Surrogate-model predictions for materials that may not exist (not calculations).

When the Pt/SiO2 interface is calculated with ML-r²SCAN (remark: a learned potential made the glass; this method failed a lab check), the Φ_m,eff is 5.15 eV.

When Cu3Pa2UCs3Se9 (P1) is calculated with ML-r2SCAN+rVV10, the hole effective mass is 11.4 m_e.

We ran ML-r2SCAN+D4 on v_{N}^{0} in HfLi2N2 (P-3m1) (N-rich) and found that its formation enthalpy is 4.73 eV.

We ran ML-r2SCAN+rVV10 on a film of MgCu2(111) on triclinic HfZrO4(001) [baddeleyite (001)] (remark: this method failed a lab check) and found that its work of separation is 1.58 J m-2.

When Cu7In3Tl4Se2S8 (Pm) is calculated with ML-r2SCAN and PBEsol+U, the ε_s is 27.6.

When In0.6875Al0.125Ga0.1875As0.1875P0.8125/Al0.8125Ga0.1875As on AlAs0.375Sb0.625(001) is calculated with ML-HSE06 + spin-orbit coupling (remark: this method failed a lab check), the VBM of In0.6875Al0.125Ga0.1875As0.1875P0.8125 relative to Al0.8125Ga0.1875As is -0.05 eV.

When RbErO2(0001) on a BaSnO3(110) substrate is calculated with ML-r2SCAN+rVV10 with HSE06 band edges (remark: 4f levels left out), the VBM of RbErO2 relative to BaSnO3 is 2.33 eV.

When a ZrCa2O4(001) slab (I4/mmm) (from the bulk band edges) is calculated with ML-r²SCAN, the valence band maximum below the vacuum level is 4.83 eV.

When WAlBaLiO6 (F-43m) is calculated with ML-r²SCAN, the bulk modulus is 155 GPa.

We ran ML-r²SCAN on Pd3PtAu2 (P4/mmm) and found that its bulk modulus is 185 GPa.

When amorphous Si71La15Zn14 oxide is calculated with ML-r²SCAN (remark: a learned potential made the glass), the static dielectric constant ε_0 is 7.37.

We ran ML-r2SCAN+rVV10, quasi-harmonic to first order on La3GaP4 (P4mm) and found that its direction-averaged linear expansion coefficient α_L(300 K) computed with the r2SCAN functional is 10.5 ppm/°C.